# ML estimates for known or invented materials

Within ML-r2SCAN+U, a (110)-oriented surface of cubic FrLiMoO4 (F-43m) (from the bulk band edges) is found to have a valence band maximum below the vacuum level of 7.62 eV.

NbPdSe2 (P21/c) was studied in ML-r2SCAN+rVV10, where its unscreened plasma frequency equals 1.34 eV.

a Zr3Si2 contact to CdTe(110) was studied in ML-r2SCAN with HSE06 band edges (remark: this method failed a lab check), where its electron barrier height equals 0.00 eV.

Within ML-HSE06 + SOC, the In0.0625Ga0.9375As0.625Sb0.375/AlSb0.75As0.25 interface, (001) orientation, at the in-plane lattice constant of InAs (remark: this method failed a lab check) is found to have a CBO (AlAs0.25Sb0.75 − In0.0625Ga0.9375As0.625Sb0.375) of 0.85 eV.